ML-r2SCAN+rVV10 with HSE06 band edges gives lithium fluoride (110) covered by CuPd(110) an n-type SBH of 6.25 eV.
ML-r2SCAN+rVV10 with HSE06 band edges gives lithium phosphate (110) covered by tin(100) an n-type SBH of 4.87 eV.
ML-r2SCAN+rVV10 with HSE06 band edges gives magnesium fluoride (100) covered by bismuth(0001) an n-type SBH of 2.29 eV.
ML-r2SCAN+rVV10 with HSE06 band edges gives Au(111) on WO3(010) (monoclinic tungsten trioxide structure) an n-type SBH of 0.19 eV.
ML-r2SCAN+rVV10 with HSE06 band edges gives Pd(111) on Ca-ended CaZrO3(010) (orthorhombic perovskite structure) an n-type SBH of 2.70 eV.
ML-r2SCAN+rVV10 with HSE06 band edges gives potassium bromide (001) covered by tungsten(110) an n-type SBH of 1.99 eV.
ML-r2SCAN+rVV10 with HSE06 band edges gives magnesium oxide (110) covered by Pt3Sn(111) an n-type SBH of 3.46 eV.
ML-r2SCAN+rVV10 with HSE06 band edges predicts that zinc metatitanate (10−14) covered by thallium(0001) has an n-type SBH of 0.88 eV.
ML-r2SCAN+rVV10 with HSE06 band edges gives Ca-ended calcium stannate (010) covered by lead(111) an n-type SBH of 0.75 eV.
ML-r2SCAN+rVV10 with HSE06 band edges predicts that zinc gallate (001) covered by osmium(0001) has an n-type SBH of 1.25 eV.
ML-r2SCAN+rVV10 with HSE06 band edges gives Cd(0001) on BN(0001) (layered boron nitride structure) an n-type SBH of 2.69 eV.
ML-r2SCAN+rVV10 with HSE06 band edges gives aluminum fluoride (01−12) covered by hafnium(0001) an n-type SBH of 2.77 eV.
ML-r2SCAN+rVV10 with HSE06 band edges gives W(110) on SiC(110) (zinc blende structure) an n-type SBH of 0.52 eV.
ML-r2SCAN+rVV10 with HSE06 band edges gives CuZn(110) on BaO(110) (rock salt structure) an n-type SBH of 0.77 eV.
ML-r2SCAN+rVV10 with HSE06 band edges predicts that TiN(001) on LiGaO2(100) (β-NaFeO2 structure) has an n-type SBH of 1.07 eV.
ML-r2SCAN+rVV10 with HSE06 band edges gives tantalum pentoxide (100) covered by antimony(0001) an n-type SBH of 0.59 eV.
ML-r2SCAN+rVV10 with HSE06 band edges gives lanthanum aluminate (10−10) covered by gallium(010) an n-type SBH of 1.72 eV.
ML-r2SCAN+rVV10 with HSE06 band edges predicts that anatase-structured titanium dioxide (101) covered by platinum(001) has an n-type SBH of 0.53 eV.
ML-r2SCAN+rVV10 with HSE06 band edges gives yttrium fluoride (111) covered by CuZn(110) an n-type SBH of 4.14 eV.
ML-r2SCAN+rVV10 with HSE06 band edges gives diamond-structured carbon(110) covered by molybdenum(110) an n-type SBH of 4.14 eV.
ML-r2SCAN+rVV10 with HSE06 band edges predicts that Sn(100) on YF3(001) (β-YF3 structure) has an n-type SBH of 4.36 eV.
ML-r2SCAN+rVV10 with HSE06 band edges gives yttrium fluoride (010) covered by iridium(001) an n-type SBH of 4.53 eV.
ML-r2SCAN+rVV10 with HSE06 band edges predicts that Zr(0001) on Al2O3(11−20) (corundum structure) has an n-type SBH of 2.76 eV.
ML-r2SCAN+rVV10 with HSE06 band edges predicts that lead tungstate (101) covered by titanium(0001) has an n-type SBH of 1.21 eV.
ML-r2SCAN+rVV10 with HSE06 band edges gives gallium nitride (10−10) covered by vanadium(110) an n-type SBH of 0.95 eV.
ML-r2SCAN+rVV10 with HSE06 band edges predicts that lanthanum scandate (001) covered by copper(111) has an n-type SBH of 2.49 eV.
ML-r2SCAN+rVV10 with HSE06 band edges gives Pb(111) on Ta3N5(110) (pseudobrookite structure) an n-type SBH of 0.28 eV.
ML-r2SCAN+rVV10 with HSE06 band edges gives strontium hafnate (001) covered by osmium(0001) an n-type SBH of 2.25 eV.
ML-r2SCAN+rVV10 with HSE06 band edges predicts that Hf-ended strontium hafnate (101) covered by palladium(001) has an n-type SBH of 3.25 eV.
ML-r2SCAN+rVV10 with HSE06 band edges gives YLF(101) covered by aluminum(111) an n-type SBH of 3.21 eV.
ML-r2SCAN+rVV10 with HSE06 band edges gives zinc oxide (10−10) covered by scandium trialuminide (111) an n-type SBH of -0.32 eV.
ML-r2SCAN+rVV10 with HSE06 band edges gives barium oxide (110) covered by gold(001) an n-type SBH of 1.62 eV.